# Values estimated by a neural network for possibly hypothetical materials

According to ML-r2SCAN+rVV10 with HSE06 band edges, Ru(10-11) on LiNbO<sub>2</sub>(0001) (remark: this method failed a lab check) has a Schottky barrier Φ<sub>n</sub> of 2.22 eV.

According to ML-r2SCAN meta-GGA, Li<sub>13</sub>Si<sub>4</sub> (Pbam) has a shear modulus of 29.6 GPa.